Estimates, from a fitted model

Columns: ML-estimated thermal conductivity k [W/(m K)]; ML-estimated Debye temperature [kelvin]
YSbSe2O = 1.6 220
Cu0.55Ag0.4In0.8Al0.2Te2 = 1.2 180
Rb2AgBiBr6 = 0.37 140
ZrZnO3 = 4.6 500
CeCoBi = 1.8 200
Mn3MoN3Br = 7.6 350
Tb2B2SiO8 = 4.3 600
CrAgTe2 (No. 160) = 0.61 140
NdAl0.44Si1.56 = 14 370
InAs4Se8 = 0.75 180
FeMg2Sb2 = 2.4 260
BaSnCl4 (No. 129) = 0.53 190
Mg0.2Ba0.8Te = 1.3 170
K0.075InCu0.675Te2Ag0.2 = 1.3 180
SnO0.6Se0.4 (No. 62) = 1.6 230
Si0.7Ge0.3MoO4 = 5.3 550